| Compound | Space group | Theory | Unscreened free-electron (Drude) plasma energy [eV] |
|---|---|---|---|
| ScNbFeSbAu3 | Pnma | ML-r²SCAN | 2.7 |
| Pd4AuGa | Cmmm | ML-r²SCAN | 5.2 |
| UCuAs2 | P4/nmm | ML-r²SCAN | 3.6 |
| Tb2OsSc6 intermetallic | Pbam | ML-r²SCAN | 1.7 |
| FeSi-type AlPd | - | ML-r²SCAN | 4.3 |
| DyY3Ti2Ge4 | P4/mbm | ML-r²SCAN | 1.8 |
| YSc2TaCu8Ag2Ru4 | C2/m | ML-r²SCAN | 3.2 |
| YLiPt2Ga2 intermetallic | P-3m1 | ML-r²SCAN | 6.0 |
| Ag2ZnBeSb2P2 | I4/mmm | ML-r²SCAN | 3.7 |
| Mo2Pd5Cu5 intermetallic | C2/m | ML-r²SCAN | 2.9 |
| Y6ZnGaNi24 intermetallic | P-42m | ML-r²SCAN | 2.8 |
| GaRh3Cr2 | P-3m1 | ML-r²SCAN | 2.2 |
| Hf3Zr2Co2Mo | Pnma | ML-r²SCAN | 2.6 |
| Rh3Pt4Ir2Al12La3 | R-3m | ML-r²SCAN | 3.5 |
| CuGeS3 | P2_1/m | ML-r2SCAN+rVV10 | 2.4 |
| Ce2NiSb5Pd15 | C2 | ML-r²SCAN | 2.4 |
| Ti2Cu2GeSiS2 | P-4m2 | ML-r²SCAN | 2.8 |
| LaRh10Au2 intermetallic | Fmmm | ML-r²SCAN | 3.8 |
| V6NS2 | C2/m | ML-r²SCAN | 3.2 |
| yttrium silver copper arsenide Y2Ag4CuAs3 | P-4m2 | ML-r²SCAN | 2.7 |
| Y2Ag3Cu2 intermetallic | C2/m | ML-r²SCAN | 4.1 |
| MgSn24Au7 | Cmcm | ML-r²SCAN | 3.7 |
| IrSn2In3Al2Ba2 | I-4m2 | ML-r²SCAN | 3.7 |
| Lu2Ru2Zn intermetallic | Cm | ML-r²SCAN | 3.0 |
| tantalum ruthenium germanide TaRuGe | Pnma | ML-r²SCAN | 3.2 |
| FeLa4PS2 | P2/m | ML-r2SCAN+rVV10 | 1.8 |
| zirconium platinum nitride Zr3PtN | Pnma | ML-r²SCAN | 2.6 |
| Ca9Sc3TiRh10 intermetallic | R-3m | ML-r²SCAN | 3.4 |
| silver zinc antimonide Ag5ZnSb | P4/mmm | ML-r²SCAN | 7.1 |
| Y5S7 | C2/m | ML-r2SCAN+rVV10 | 2.1 |
| La2SnTe | R-3m | ML-r2SCAN+rVV10 | 1.5 |
| W4Ti3 intermetallic | P6/mmm | ML-r²SCAN | 4.3 |